{"compound": "CdInIO6", "space_group": "P-31c", "system": "(10-10) surface, from the bulk band edges", "method": "ML-r2SCAN+U", "ionization energy [eV]": 7.78}
{"compound": "trigonal GaAsO4 (0001) deposited on tetragonal Ba2CaWO6 (112)", "method": "ML-r2SCAN+rVV10 with HSE06 band edges", "valence offset (film less substrate) [eV]": -1.44}
{"compound": "RbNiIO6", "space_group": "P312", "method": "ML-r2SCAN+U", "predicted band gap [eV]": 1.99}
{"compound": "Ce4O2SeSi3Te7", "space_group": "R3", "method": "ML-r2SCAN meta-GGA", "bulk modulus [GPa]": 30.6}
{"compound": "rhombohedral Ni3Se2 (01-12)/hexagonal GaN (0001)B interface, lattice match 3", "method": "ML-r2SCAN+rVV10", "remark": "this method failed a lab check", "work of separation [J/m²]": 1.76}
{"compound": "melt-quenched amorphous Ge16Te49S35", "method": "ML-r2SCAN+rVV10", "remark": "a learned potential made the glass", "formation energy [eV/atom]": -0.04}
{"compound": "AsNa2SSe2", "space_group": "C2/m", "system": "Yb-on-Na substitution (YbNa)", "method": "an ML model of the study of a defect (r2SCAN, against HSE06's band edges, with one trapped carrier's self-interaction removed)", "remark": "further charges may be stable", "defect's formation energy in mid-gap, under the growth that favours it [eV]": 0.63}
{"compound": "interface between YGe and β-Ga2O3 (-201)", "method": "ML-r2SCAN meta-GGA", "interface energy [J/m²]": -4.56}
{"compound": "strontium zirconium oxide Sr2ZrO4", "space_group": "P21/c", "method": "ML-r2SCAN meta-GGA", "electron effective mass [electron masses]": 0.68}
{"compound": "Cu2O(O2)", "space_group": "P2/c", "system": "Mg on Cu's site", "method": "ML-HSE06 hybrid DFT", "remark": "further charges may be stable", "transition level above valence band (+1/0) [eV]": 0.61}
{"compound": "amorphous Si72P28 at 2.174 g/cm³", "method": "ML-r2SCAN meta-GGA", "remark": "a learned potential made the glass", "static dielectric constant": 14.9}
{"compound": "Al0.6875Ga0.3125As0.1875Sb0.8125/GaSb, (110) orientation, at the in-plane lattice constant of GaSb", "method": "ML-HSE06+SOC", "remark": "this method failed a lab check", "hole barrier from the first layer into the second [eV]": -0.38}